Machine-learning estimates, not calculations

When a B_Si substitution beside Ag substituting for Si in diamond cubic Si (Fd-3m) is calculated with surrogate HSE06 (remark: shallow levels aren't counted), the energy of the 0/-1 transition below the conduction band bottom is 0.6 eV.